{"compound": "lanthanum rhodium iridium silicide (LaRhIrSi₂)", "space_group": "I4̄m2", "method": "ML-r2SCAN meta-GGA", "bulk modulus B_0 [GPa]": 143}
{"compound": "MnSi₃O₆", "space_group": "Cmmm", "method": "ML-r2SCAN+U and PBEsol+U", "static dielectric constant ε_0": 8}
{"compound": "Ti₂SbSi₂", "space_group": "C2/m", "method": "ML-r2SCAN meta-GGA", "bulk modulus B_0 [GPa]": 118}
{"compound": "GaAs/In₀.₈₁₂₅Ga₀.₁₈₇₅As₀.₃₇₅P₀.₆₂₅ interface (substrate: GaAs(001))", "method": "ML-HSE06+SOC", "remark": "this method failed a lab check", "VBM of GaAs relative to In₀.₈₁₂₅Ga₀.₁₈₇₅As₀.₃₇₅P₀.₆₂₅ [eV]": 0.1}
{"compound": "CuAu (101) deposited on MgF₂ (101)", "method": "ML-r2SCAN+rVV10 with HSE06 band edges", "electron injection barrier [eV]": 3.6}
{"compound": "cesium lithium yttrium sulfide (CsLi₃Y₂S₅)", "space_group": "Cmcm", "method": "ML-r2SCAN meta-GGA", "predicted band gap [eV]": 2.9}
{"compound": "magnesium cadmium zinc selenide (MgCd₂ZnSe₄)", "space_group": "I4̄", "system": "indium substitutional on cadmium (InCd)", "method": "ML-HSE06 hybrid DFT", "remark": "further charges may be stable", "(+/0) level relative to the valence band maximum [eV]": 2.2}
{"compound": "tetragonal AgGaS₂ (110) with a rhombohedral AgScO₂ (0001) overlayer", "method": "ML-r2SCAN+rVV10 with HSE06 band edges", "VBM of AgScO₂ relative to AgGaS₂ [eV]": 0.0}
{"compound": "amorphous Y89La6Al5 oxide", "method": "ML-r2SCAN+rVV10", "remark": "a learned potential made the glass", "formation energy [eV per atom]": -3.8}
{"compound": "rhombohedral BaTiO₃ (112̄0)/tetragonal CuScS₂ (101) junction, lattice match 2", "method": "ML-r2SCAN+rVV10", "remark": "this method failed a lab check", "work of separation W_sep [J/m²]": 1.2}
{"compound": "PaCr2B6", "space_group": "Immm", "system": "(103) surface", "method": "ML-r2SCAN meta-GGA", "adsorption energy of CH₃ calculated with the r²SCAN functional [eV]": -0.1}
{"compound": "Ba₈Sr₈PbTi₁₅O₄₈", "space_group": "Imm2", "system": "temperature: 300", "method": "ML-r2SCAN meta-GGA", "lattice contribution to the thermal conductivity at 300 K (directional average, single isotope per element, r2SCAN + BTE) [W m-1 K-1]": 2.5}
{"compound": "Pd", "space_group": "P6/mmm", "system": "Si in dilute solid solution", "method": "ML-r2SCAN meta-GGA", "E_sol relative to the pure solute element [eV]": -1.9}
{"compound": "AgAuO·H2O", "space_group": "P1", "method": "ML-r2SCAN+rVV10", "E_form [eV per atom]": -0.6}
{"compound": "C26H19N3O6", "space_group": "C2", "system": "(110) surface, from the bulk band edges", "method": "ML-HSE06 hybrid DFT", "ionization potential [eV]": 6.1}
{"compound": "Hf3MgZrBe3O12", "space_group": "I213", "method": "ML-r2SCAN meta-GGA", "predicted band gap [eV]": 4.8}
{"compound": "potassium cadmium neptunium oxide (K₃CdNp₂O₉)", "space_group": "P3̄m1", "method": "ML-HSE06 hybrid DFT", "predicted band gap [eV]": 2.1}
{"compound": "Ga4ZnSe7", "space_group": "Pc", "method": "ML-HSE06 hybrid DFT", "optical permittivity ε_opt": 6.3}
{"compound": "terbium chromium bromide (Tb₆CrBr₁₀)", "space_group": "P1̄", "method": "ML-r2SCAN+rVV10", "remark": "4f levels left out", "predicted band gap [eV]": 0.4}
{"compound": "mercury aluminum selenide (HgAl₂Se₂)", "space_group": "R3̄m", "method": "ML-r2SCAN meta-GGA", "lattice contribution to the thermal conductivity at 300 K (directional average, single isotope per element, r2SCAN + BTE) [W m-1 K-1]": 6}
{"compound": "Cu₁₂Ge₃Sb", "space_group": "P4/mmm", "method": "ML-r2SCAN meta-GGA", "predicted band gap [eV]": 0.0}
{"compound": "amorphous 87.6SiO2·7.9La2O3·4.5Sc2O3", "method": "ML-HSE06 hybrid DFT", "remark": "a learned potential made the glass", "predicted electronic gap counting tail states [eV]": 5.8}
{"compound": "Ac3AlO6", "space_group": "P21/c", "method": "ML-r2SCAN meta-GGA", "predicted band gap [eV]": 4.5}
{"compound": "Ti4Ir2O", "space_group": "Fd-3m", "method": "ML-r2SCAN meta-GGA", "remark": "without LO-TO splitting", "highest-frequency Γ mode without LO–TO splitting [cm-1]": 452}